Learned estimates of DFT results (not simulated directly):

We ran ML-r2SCAN meta-GGA on BaSrOsPdO6 [P21/c] and found that its mean electron effective mass is 4.3 electron masses.
When CaMgMnSe3 [No. 63] is calculated with ML-r²SCAN+rVV10, the mean electron effective mass is 0.88 electron masses.
When BiO20Sc7Sr8 [No. 91] is calculated with ML-r2SCAN meta-GGA, the mean electron effective mass is 1.97 electron masses.
When BaBr6Na2Pb [No. 146] is calculated with ML-r²SCAN+rVV10, the mean electron effective mass is 1.53 electron masses.
We ran ML-r²SCAN+U on AlCu2FeO5 [No. 1] and found that its mean electron effective mass is 6.2 electron masses.
We ran ML-r2SCAN meta-GGA on Ra2PbTiO6 [Amm2] and found that its mean electron effective mass is 0.38 electron masses.
When Li7VF12 [R-3] is calculated with ML-r2SCAN meta-GGA, the mean electron effective mass is 28 electron masses.
We ran ML-r²SCAN+rVV10 on Zn(IO3)2·2H2O [No. 2] and found that its mean electron effective mass is 1.42 electron masses.
When HP5Ra8 [No. 82] is calculated with ML-r²SCAN+rVV10, the mean electron effective mass is 0.70 electron masses.
When BaCaCoO4 [P-1] is calculated with ML-r²SCAN+U, the mean electron effective mass is 29 electron masses.
We ran ML-r²SCAN+U on F6NiTi [No. 5] and found that its mean electron effective mass is 25.1 electron masses.
We ran ML-r²SCAN+rVV10 on CsRbCdI4 [P21/m] and found that its mean electron effective mass is 0.41 electron masses.
We ran ML-r²SCAN+rVV10 on C7H8ZnN4O5S [No. 4] and found that its mean electron effective mass is 8.8 electron masses.
We ran ML-r²SCAN+rVV10 on K3O2S2V [No. 42] and found that its mean electron effective mass is 2.8 electron masses.
We ran ML-r2SCAN meta-GGA on Ga14MgN16Tc [No. 8] and found that its mean electron effective mass is 2.9 electron masses.
We ran ML-r²SCAN+rVV10 on MnPtS4 [C2/m] and found that its mean electron effective mass is 0.83 electron masses.